Values estimated by a neural network for known or invented materials (not simulated directly)

When Ge4 Pd6 Sr1 [I-42m] is calculated with ML-DFT-r2SCAN, the lowest plasmon energy ħω_pl is 14.3 eV.
When Ag2 Sr8 Zn1 [C2/m] is calculated with ML-DFT-r2SCAN, the lowest plasmon energy ħω_pl is 7.0 eV.
We ran ML-DFT-r2SCAN on Rh12 Sc1 Ti3 [P4/mmm] and found that its lowest plasmon energy ħω_pl is 9.6 eV.
We ran ML-DFT-r2SCAN on Ca6 Ge9 Mn2 Pd12 [I-4m2] and found that its lowest plasmon energy ħω_pl is 13.2 eV.
We ran ML-DFT-r2SCAN on Ti4V4N7 [I4/mmm] and found that its lowest plasmon energy ħω_pl is 12.7 eV.
We ran ML-DFT-r2SCAN on Rh1 Ta2 Zr2 [I4/mmm] and found that its lowest plasmon energy ħω_pl is 17.5 eV.
We ran ML-r2SCAN+rVV10 on AgSe2 [C2/m] and found that its lowest plasmon energy ħω_pl is 16.1 eV.
When Mg1 Mo1 Rh1 Si1 [F-43m] is calculated with ML-DFT-r2SCAN, the lowest plasmon energy ħω_pl is 19.7 eV.
When Ba2MgPd [R3m] is calculated with ML-r2SCAN+rVV10, the lowest plasmon energy ħω_pl is 5.7 eV.
We ran ML-DFT-r2SCAN on Ba2Ca2Mg15 [R-3m] and found that its lowest plasmon energy ħω_pl is 9.7 eV.
When Sc2Si [Pnma] is calculated with ML-DFT-r2SCAN, the lowest plasmon energy ħω_pl is 15.2 eV.
When Ag1 Cd1 Cs2 [Cmcm] is calculated with ML-DFT-r2SCAN, the lowest plasmon energy ħω_pl is 4.8 eV.
When Ga2 Mg1 Ni1 [P4mm] is calculated with ML-DFT-r2SCAN, the lowest plasmon energy ħω_pl is 14.4 eV.
When NiGa2Pd [P4/mmm] is calculated with ML-DFT-r2SCAN, the lowest plasmon energy ħω_pl is 16.1 eV.
We ran ML-DFT-r2SCAN on Ba6 Ca1 Sr8 [R-3] and found that its lowest plasmon energy ħω_pl is 5.3 eV.
When CaPdNi [Imma] is calculated with ML-DFT-r2SCAN, the lowest plasmon energy ħω_pl is 8.9 eV.
We ran ML-DFT-r2SCAN on Ga1 P2 Te3 Y6 [C2/m] and found that its lowest plasmon energy ħω_pl is 15.8 eV.
When Ga1 N1 Sc2 [P6<sub>3</sub>/mmc] is calculated with ML-DFT-r2SCAN, the lowest plasmon energy ħω_pl is 13.5 eV.
When Ag3 Ba2 In1 Zn4 [P-4m2] is calculated with ML-DFT-r2SCAN, the lowest plasmon energy ħω_pl is 9.1 eV.
When SrAu5Zn2 [Immm] is calculated with ML-DFT-r2SCAN, the lowest plasmon energy ħω_pl is 9.2 eV.
We ran ML-DFT-r2SCAN on holmium hexaboride [Pm-3m] and found that its lowest plasmon energy ħω_pl is 1.9 eV.
We ran ML-DFT-r2SCAN on Mo4 N1 Se1 Sn2 [Fmmm] and found that its lowest plasmon energy ħω_pl is 19.1 eV.
When Y2ScAg2 [P4/mbm] is calculated with ML-DFT-r2SCAN, the lowest plasmon energy ħω_pl is 11.4 eV.
When Co3 N4 P2 Zr18 [Amm2] is calculated with ML-DFT-r2SCAN, the lowest plasmon energy ħω_pl is 17.2 eV.